Machine-learning estimates, not calculations

Ca on Al's site next to I on N's site in wurtzite AlN (P63mc) was studied in ML-DFT-HSE06 (remark: shallow levels aren't counted), where its (2+/+) thermodynamic transition level above the valence band edge equals 0.4 eV. C on O's site next to Fe on Hf's site in monoclinic HfO2 (P21/c) was studied in ML-DFT-HSE06, where its pair binding energy ((C_{O}-Fe_{Hf}) (q = -3) from C_{O} (q = -2) + Fe_{Hf} (q = -1), energy cost of separating the pair) equals -0.22 eV. Ga on Sn's site next to Si on O's site in rutile SnO2 (P42/mnm) was studied in ML-DFT-HSE06, where its pair binding energy ((Ga_{Sn}-Si_{O}) (q = +1) from Ga_{Sn} (q = -1) + Si_{O} (q = +2), energy cost of separating the pair) equals 2.11 eV. Within ML-estimated DFT-r2SCAN, Cr migration by the interstitial mechanism in ZrO2 (P42/nmc) (tetragonal, charge 0) is found to have a migration barrier of 1.84 eV. Within ML-predicted DFT-r2SCAN, Ti interstitial migration in 4H-SiC (charge state +1) is found to have a migration barrier of 3.03 eV. A defect pair of a Ti substitutional on Ga and an interstitial Li atom in beta-Ga₂O₃ (C2/m) was studied in ML-DFT-HSE06 (remark: shallow levels aren't counted), where its (2+/+) thermodynamic transition level above the valence band edge equals 3.11 eV. Within surrogate DFT-HSE06, Mg on W's site next to Nb on W's site in 2H-WSe2 (P63/mmc) is found to have a pair binding energy ((Mg_{W}-Nb_{W}) (q = -1) from Mg_{W} (q = 0) + Nb_{W} (q = -1), energy cost of separating the pair) of 0.26 eV. Within ML-estimated DFT-HSE06, a defect pair of a S substitutional on O and a Si substitutional on Ge in hexagonal GeO₂ (remark: shallow levels aren't counted) is found to have a (3+/2+) thermodynamic transition level below the conduction band edge of 5.37 eV. A defect pair of a Cu substitutional on Hf and an In substitutional on Zr in HfZrO₄ (Pc) (long-range-ordered alloy) was studied in surrogate DFT-HSE06 (remark: shallow levels aren't counted), where its (0/−) thermodynamic transition level above the valence band edge equals 1 eV. Within ML-estimated DFT-HSE06, the Cd–vacancy pair moving on the Ga sublattice in wurtzite GaN (charge state -3) is found to have a migration barrier of 2.27 eV. Al on Si's site next to B on Si's site in HfSiO4 (I41/amd) was studied in estimated DFT-HSE06 (remark: shallow levels aren't counted), where its (+/0) thermodynamic transition level above the valence band edge equals 0.54 eV. The Re–vacancy pair moving on the Si sublattice in fluorite-type CoSi₂ was studied in ML-estimated DFT-r2SCAN, where its migration barrier equals 2.38 eV. A defect pair of a B substitutional on In and an interstitial F atom in bixbyite In₂O₃ was studied in estimated DFT-HSE06 (remark: shallow levels aren't counted), where its (+/0) thermodynamic transition level above the valence band edge equals 0.65 eV. Within surrogate DFT-HSE06, a defect pair of a N substitutional on O and a Si substitutional on La in rhombohedral LaAlO₃ (R3̄c) is found to have a pair binding energy (neutral pair from neutral constituents, energy cost of separating the pair) of 3.61 eV. Within estimated DFT-HSE06, a defect pair of a W substitutional on Al and an O vacancy in α-Al₂O₃ is found to have a pair binding energy ((W_{Al}-V_{O}) (q = -3) from W_{Al} (q = -2) + V_{O} (q = -1), energy cost of separating the pair) of 3.04 eV. Lu interstitial migration in zincblende GaAs (charge state +3) was studied in ML-predicted DFT-r2SCAN, where its migration barrier equals 1.6 eV.